Neural-network predictions (not simulated directly)

Compound	Space group	System	Theory	Remark	Result
trigonal GeSiHSe	P3m1	-	ML-r2SCAN+rVV10	-	shear modulus G 19 GPa
monoclinic Ca5Ga6O14	P21/c	Sb_{Ga} center	an ML model of the study of a defect (r2SCAN, against HSE06's band edges)	further charges may be stable	defect formation enthalpy at mid-gap E_F under the growth conditions most favourable to the defect 0.8 eV